Compound & Method & Remark & W$_{sep}$ [J/m^2] \\
\hline
I4/mmm BaO2(110) on Pm-3m Cu3Au(111) & ML-r2SCAN+rVV10 & this method failed a lab check & 0.95 \\
film of I$\bar{4}$ Zr$_3$Te (100) on Pm$\bar{3}$m barium stannate (100), fit 2 & ML-r2SCAN+rVV10 & this method failed a lab check & 3.68 \\
film of I4/mmm indium (101) on Pm$\bar{3}$n V$_3$Sn (111) & ML-r2SCAN+rVV10 & this method failed a lab check & 2.76 \\
film of P6$_3$/mmc vanadium aluminum carbide (0001) on P$\bar{3}$1m lithium hexafluorozirconate (10$\bar{1}$1), fit 4 & ML-r2SCAN+rVV10 & this method failed a lab check & 0.86 \\
I41/amd Mo2N(001) on P-3m1 Sm2O2S(01-11) & ML-r2SCAN+rVV10 & this method failed a lab check & 1.49 \\
P42/n Hf3Ge(100) on P-62m Pd2Si(0001) & ML-r2SCAN+rVV10 & this method failed a lab check & 3.93 \\
film of P6$_3$/mmc carbon (0001) on R$\bar{3}$ zinc silicate (11$\bar{2}$0) & ML-r2SCAN+rVV10 & this method failed a lab check & 0.26 \\
film of R$\bar{3}$m Ti$_8$C$_5$ (0001) on Fm$\bar{3}$m thorium (110) & ML-r2SCAN+rVV10 & this method failed a lab check & 3.14 \\
film of P4/nmm lanthanum fluorosulfide (001) on I$\bar{4}$2d copper indium sulfide (110) & ML-r2SCAN+rVV10 & this method failed a lab check & 0.69 \\
film of R$\bar{3}$c indium borate (10$\bar{1}$1) on P2$_1$ ditellurium pentoxide (001) & ML-r2SCAN+rVV10 & this method failed a lab check & 1.02 \\
film of R$\bar{3}$c alumina (0001) on R3m germanium telluride (11$\bar{2}$0) & ML-r2SCAN+rVV10 & this method failed a lab check & 0.55 \\
film of P2$_1$/c arsenic triselenide (010) on C2/c bismuth vanadate (010) & ML-r2SCAN+rVV10 & this method failed a lab check & 0.35 \\
Fm-3m Al(100) on R-3m KErS2(10-14) & ML-r2SCAN+rVV10 & this method failed a lab check & 0.61 \\
film of Pm$\bar{3}$m BaNbO$_3$ (100) on Pnma SrNbO$_3$ (010) & ML-r2SCAN+rVV10 & this method failed a lab check & 3.33 \\
film of Pm$\bar{3}$m MgPd (110) on Cmcm Fe$_3$Al$_2$Si$_4$ (001) & ML-r2SCAN+rVV10 & this method failed a lab check & 2.80 \\
film of I4$_1$md tantalum phosphide (001) on Fm$\bar{3}$m lanthanum dihydride (111) & ML-r2SCAN+rVV10 & this method failed a lab check & 2.73 \\
film of P6$_4$22 tantalum disilicide (0001) on P$\bar{3}$m1 CaZn$_2$As$_2$ (0001) & ML-r2SCAN+rVV10 & this method failed a lab check & 1.68 \\
film of Fm$\bar{3}$m platinum (100) on Fm$\bar{3}$m uranium dinitride (110) & ML-r2SCAN+rVV10 & this method failed a lab check & 2.96 \\
film of I4/mcm tribarium silicate (001) on Fd$\bar{3}$m lanthanum zirconate (110) & ML-r2SCAN+rVV10 & this method failed a lab check & 1.26 \\
R-3m MgCN2(01-12) on Pca21 ZrO2(110) & ML-r2SCAN+rVV10 & this method failed a lab check & 1.28 \\
film of P6$_3$/mmc zirconium (0001) on Cmcm indium(I) iodide (001) & ML-r2SCAN+rVV10 & this method failed a lab check & 1.80 \\
film of R$\bar{3}$m RbTbS$_2$ (0001) on I4$_1$/amd zirconium silicate (100) & ML-r2SCAN+rVV10 & this method failed a lab check & 0.21 \\
film of R$\bar{3}$ Pd$_{20}$Te$_7$ (01$\bar{1}$2) on Pnma dicobalt silicide (001), fit 2 & ML-r2SCAN+rVV10 & this method failed a lab check & 3.10 \\
P2/c ScNbO4(110) on Imma Zn2SnO4(010) [spinel (110)] & ML-r2SCAN+rVV10 & this method failed a lab check & 1.91 \\
film of P6$_3$/mmc Ta$_3$AlC$_2$ (0001) on P6$_3$/mmc magnesium (0001) & ML-r2SCAN+rVV10 & this method failed a lab check & 2.97 \\
Pnma TiSi(001) on R3m BaTiO3(11-20) & ML-r2SCAN+rVV10 & this method failed a lab check & 1.60 \\
film of F$\bar{4}$3m yttrium platinum antimonide (100) on I4$_1$/amd yttrium phosphate (110), fit 2 & ML-r2SCAN+rVV10 & this method failed a lab check & 0.80 \\
F-43m ScPdSb(100) on I-42d CuAlTe2(001), fit 2 & ML-r2SCAN+rVV10 & this method failed a lab check & 1.31 \\
film of F$\bar{4}$3m gallium phosphide (110) on F$\bar{4}$3m indium antimonide (110) & ML-r2SCAN+rVV10 & this method failed a lab check & 0.58 \\
P6/mmm Li3N(10-10) on P42/nmc ZrO2(100) & ML-r2SCAN+rVV10 & this method failed a lab check & 1.86 \\
film of R$\bar{3}$m copper aluminum oxide (01$\bar{1}$2) on F$\bar{4}$3m TiPtGe (110) & ML-r2SCAN+rVV10 & this method failed a lab check & 1.52 \\
film of P6$_2$22 niobium digermanide (0001) on P6$_3$/mmc ruthenium (0001) & ML-r2SCAN+rVV10 & this method failed a lab check & 4.81 \\